Within ML-HSE06+SOC, GaAs0.75P0.25/In0.1875Al0.75Ga0.0625P on GaAs(001) (remark: this method failed a lab check) is found to have an electron barrier from the first layer into the second of -0.25 eV.
Pt(001) on CeO2(111) (fluorite structure) was studied in ML-r2SCAN+rVV10 (remark: this method failed a lab check), where its work of separation equals 1.59 J/m².
Within ML-r²SCAN, TiCaTeO6 (No. 4) is found to have an electronic permittivity of 3.99.
TiRhLaPbO6 (No. 146) was studied in ML-r2SCAN+D4 (remark: without LO-TO splitting), where its highest zone-center phonon equals 726 cm-1.
Within ML-r²SCAN, the (0 0 1) facet of InAs3O6 (No. 4) is found to have a surface energy of 0.12 J/m2.
Within ML-r²SCAN, AlSb(110) covered by CoGa is found to have an interface energy of 0.74 J/m².
the Cd0.75Mg0.25S0.3125Se0.625Te0.0625/InAlSb (In content 12.5%) heterojunction, strained to AlAs0.25Sb0.75 (001) was studied in ML-HSE06+SOC (remark: this method failed a lab check), where its hole barrier from the first layer into the second equals -1.50 eV.
Within ML-HSE06+SOC, Al0.0625Ga0.9375Sb/In0.4375Al0.5625As0.3125Sb0.6875 on In0.4375Al0.5625Sb(001) (remark: this method failed a lab check) is found to have a hole barrier from the first layer into the second of 0.38 eV.
the GaSb/AlGaSb (Al content 93.75%) heterojunction, strained to In0.25Al0.75Sb (110) was studied in ML-HSE06+SOC (remark: this method failed a lab check), where its electron barrier from the first layer into the second equals 0.75 eV.
CsSbO3 (P21/c) was studied in ML-r²SCAN, where its electronic permittivity by r2SCAN equals 3.03.
Within ML-r2SCAN with HSE06 band edges, β-Ga2O3(001) covered by ZrNi2Ga (remark: this method failed a lab check) is found to have an electron barrier of 0.05 eV.
AgLa5Se8 (No. 82) was studied in ML-r2SCAN+rVV10, where its hole mass equals 1.05 m_e.